Estimated by a model fitted to DFT

compound & theory & remark & work of separation [J/m²] \\
\hline
P4/nmm InBi(001) on P-31m BaSb2O6(10-12) & ML-estimated r2SCAN+rVV10 & this method failed a lab check: work of separation & 0.45 \\
film of zinc-blende ZnTe(111)B on antifluorite Li2O(111) & ML-estimated r2SCAN+rVV10 & - & 0.39 \\
film of tetragonal YSi2(101) on α-Li3N(10-10) & ML-estimated r2SCAN+rVV10 & this method failed a lab check: work of separation & 1.71 \\
film of tetragonal CoPt(100) on cubic RbI(110) & ML-estimated r2SCAN+rVV10 & this method failed a lab check: work of separation & 0.68 \\
film of B2 TbMg(110) on orthorhombic NdGaO3(110) & ML-estimated r2SCAN+rVV10 & this method failed a lab check: work of separation & 2.19 \\
film of CsCl-type ThTe(110) on orthorhombic HfSi(110) & ML-estimated r2SCAN+rVV10 & - & 2.06 \\
Li(110) on B-ended ZrB2(0001) (aluminium diboride structure) & ML-estimated r2SCAN+rVV10 & this method has passed no lab check, and failed one on pairs that react & 4.38 \\
film of monoclinic TiS3(001) on β-SiB3(010) & ML-estimated r2SCAN+rVV10 & - & 2.54 \\
film of perovskite Ti3AlC(100) on chalcopyrite MgGeP2(110) & ML-estimated r2SCAN+rVV10 & this method failed a lab check: work of separation & 2.69 \\
Pm-3m AuZn(110) on P4/mmm MnAl(001) & ML-estimated r2SCAN+rVV10 & - & 2.87 \\
film of orthorhombic NbB(010) on bcc Ta(100) & ML-estimated r2SCAN+rVV10 & - & 6.89 \\
film of tetragonal NiF2(100) on β-CdUO4(010) & ML-estimated r2SCAN+rVV10 & - & 0.83 \\
Ag(001)/N-terminated Ta2N(11−21) interface & ML-estimated r2SCAN+rVV10 & this method has passed no lab check, and failed one on pairs that react & 1.5 \\
film of hexagonal TaSi2(10-10) on orthorhombic Ti3B4(001) & ML-estimated r2SCAN+rVV10 & - & 3.73 \\
film of bcc Li(110) on cubic SrTl(100) & ML-estimated r2SCAN+rVV10 & - & 1.52 \\
film of L12 NbIr3(110) on cubic LaCd(111) & ML-estimated r2SCAN+rVV10 & - & 3.95 \\